A fitted model's guesses.

Calculations on glassy SiO₂–La₂O₃–B₂O₃ (66.7 mol% SiO₂, 19.3 mol% La₂O₃, 14 mol% B₂O₃) with ML-r2SCAN with HSE06's shift (remark: a learned potential made the glass; this method failed a lab check) yield an estimated Tauc gap of 6.5 eV. Calculations on amorphous N56Ti28Ta12Zr4 oxide with ML-r2SCAN+rVV10 (remark: a learned potential made the glass) yield a formation energy of -2.2 eV/atom. Calculations on the (0001) facet of MgBeF₄ [P3₁21] with ML-r2SCAN+rVV10 yield a surface energy of 0.6 J/m². Calculations on bilayer NbTe2 with ML-r2SCAN+rVV10 (remark: this method failed a lab check) yield a work of separation of 0.45 J/m². Calculations on Ti₂GaC(0001)/Cu(110) with ML-r2SCAN+rVV10 (remark: this method failed a lab check) yield a work of separation of 4.1 J/m². With ML-HSE06 with spin–orbit coupling, we obtain for In0.625Ga0.375As0.1875P0.8125/ZnSe on Ge(110) (remark: this method failed a lab check) an electron barrier from the first layer into the second of 0.1 eV. Calculations on Sn on S's site in NbS3 [P-1] with ML-DFT-HSE06 (remark: further charges may be stable) yield a transition level above valence band (0/-1) of 0.9 eV. Calculations on CaAgP [P63/mmc] with ML-DFT-r2SCAN yield an electronic permittivity of 12. Calculations on glassy Ga₀.₆₅Mg₀.₃₅O₀.₇₅N₀.₃₉ with ML-DFT-r2SCAN (remark: a learned potential made the glass) yield a formation energy of -1.8 eV/atom. With ML-r2SCAN with HSE06 band edges, we obtain for Br on S's site in CaZrS3 [Pnma] (remark: further charges may be stable) a transition level above valence band (+1/0) of 2.0 eV. Calculations on Na₁₈Mn₅I₂Br₂₆ [R3m] with ML-r2SCAN+U yield an estimated band gap of 3.7 eV. Calculations on La₃Mg₃P₃N₁₀ [R3m] with ML-DFT-r2SCAN yield a shear modulus of 79 GPa. Calculations on the point defect F_O in germania [Pbcn] with ML-r2SCAN with HSE06 band edges (remark: further charges may be stable) yield a transition level above valence band (+1/0) of 4.0 eV. With ML-DFT-r2SCAN, we obtain for the HfGe₂/CdZnTe₂(110) interface an interface energy of 0.6 J/m². Calculations on the (110) facet of Eu₃Sb₂P₄ [C2/c] with ML-DFT-r2SCAN yield a work function of 3.7 eV. With ML-PBE0, we obtain for CsPbYF₆ [P3] (remark: without LO-TO splitting) a highest zone-center phonon of 422 cm⁻¹.